Estimates for ideal, clean interfaces

film of monoclinic Cu<sub>6</sub>Sn<sub>5</sub>(001) on tetragonal Sn(101) | ML-r²SCAN+rVV10 | work of separation 1.57 J/m²
film of C49 ZrSi<sub>2</sub>(010) on cubic TiRu(110) | ML-r²SCAN+rVV10 | work of separation 4.7 J/m²
film of cubic SrMg(100) on cubic perovskite KMgH<sub>3</sub>(100) | ML-r²SCAN+rVV10 (remark: this method failed a lab check: work of separation) | work of separation 0.57 J/m²
film of anti-ThCr2Si2-type Gd<sub>2</sub>BiO<sub>2</sub>(103) on face-centered cubic Pt(110) | ML-r²SCAN+rVV10 | work of separation 2.84 J/m²